Properties predicted by machine learning for possibly hypothetical materials.

Calculations on the Te1 Y2(103) surface (space group Pnma) with ML-r2SCAN+rVV10 yield a work function of 3.3 eV.
Calculations on the (20-21) surface of CoPd2 (space group P-3m1) with ML-DFT (r2SCAN) yield a work function of 4.8 eV.